(021)-oriented Bi₂CaCu₂ surface (space group Cmcm)
functional: ML-r2SCAN+rVV10
work function: 4.10 eV

(101̄0)-oriented Hf₂Sn surface (space group P6₃/mmc)
functional: ML-r2SCAN meta-GGA
work function: 3.93 eV

(112̄)-oriented C₄Ta₂Zr₃ surface (space group C2/m)
functional: ML-r2SCAN meta-GGA
work function: 3.63 eV

Fe13In2 (space group C2/m), (001) surface
functional: ML-r2SCAN meta-GGA
work function: 4.19 eV

(221)-oriented AuPdTa₆ surface (space group Pm3̄)
functional: ML-r2SCAN meta-GGA
work function: 4.03 eV

(101̄0)-oriented Ca₂Sb surface (space group P6̄2m)
functional: ML-r2SCAN meta-GGA
work function: 2.61 eV

(111)-oriented Ce₃Zn surface (space group Pm3̄m)
functional: ML-r2SCAN meta-GGA
work function: 3.08 eV

(111)-oriented Fe₉GaH₂Pb surface (space group Pm3̄m)
functional: ML-r2SCAN meta-GGA
work function: 4.48 eV